Surrogate-model predictions

| crystal | functional | remark | work of separation W_sep [J/m2] |
|---|---|---|---|
| cubic LiZn(100)/cubic ThO2(110) interface | surrogate r²SCAN+rVV10 | this method failed a lab check: work of separation | 1.06 |
| orthorhombic PdSi(101)/rhombohedral InSe(0001) interface | surrogate r²SCAN+rVV10 | this method failed a lab check: work of separation | 0.58 |
| cubic FeCo(110)/cubic Pd(111) interface | surrogate r²SCAN+rVV10 | - | 4.16 |
| hexagonal CoSn(10-10)/hexagonal ZnO(10-10) interface | surrogate r²SCAN+rVV10 | this method failed a lab check: work of separation | 1.53 |
| cubic ScPt3(110)/monoclinic TiO(201) interface | surrogate r²SCAN+rVV10 | - | 3.73 |
| P-6m2 LiPd(0001) on C2/c Pd5B2(100) | surrogate r²SCAN+rVV10 | - | 2.84 |
| Ibam Ti6Ge5(010) on I-42d MgGeP2(110) | surrogate r²SCAN+rVV10 | this method failed a lab check: work of separation | 1.61 |
| monoclinic Sc2Si2O7(110)/hexagonal NaO(0001) interface | surrogate r²SCAN+rVV10 | - | 0.9 |
| Fd-3m HfMo2(111) on Pnma SnSe(100) | surrogate r²SCAN+rVV10 | this method failed a lab check: work of separation | 2.96 |
| cubic MgTe2(110)/orthorhombic RbO(001) interface | surrogate r²SCAN+rVV10 | - | 0.4 |
| Mo(110) on top of Si-terminated V3Si(111) | surrogate r²SCAN+rVV10 | this method has passed no lab check, and failed one on pairs that react | 4.53 |
| P4/mbm YB4(001) on Cmcm Nb2B3(010) | surrogate r²SCAN+rVV10 | - | 4.72 |